Calculated results with some random noise added

approximate HSE06 run on theta-Al₂O₃, complex formed by hydrogen at an interstitial site and an oxygen monovacancy finished: binding energy of the complex for (V_O–Hᵢ)[1−] formed from V_O[0] + Hᵢ[1−] (isolated defects minus complex) = -0.09 eV
approximate HSE06 run on zincblende GaP, interstitial tungsten diffusion, neutral charge state (remark: If the spin changes on the way, to 2 unpaired electrons, the barrier in r2SCAN in the smaller cell could be as low as 2.00 eV; If the spin changes on the way, to 4 unpaired electrons, the barrier in r2SCAN could be as low as 1.76 eV; If the spin changes on the way, to 4 unpaired electrons, the barrier in HSE06 could be as low as 1.84 eV) finished: 3D migration barrier = 2.3 eV
approximate HSE06 run on o-HfO₂ (space group Pca2₁), complex formed by an oxygen monovacancy and nitrogen replacing oxygen (remark: a level of N_O–v_O may be missing) finished: binding energy of the complex for neutral defects (isolated defects minus complex) = 2.78 eV
approximate HSE06 run on cubic Y2O3 (space group Ia-3), Hf on Y's site next to N on O's site finished: binding energy of the complex for neutral defects (isolated defects minus complex) = 3.33 eV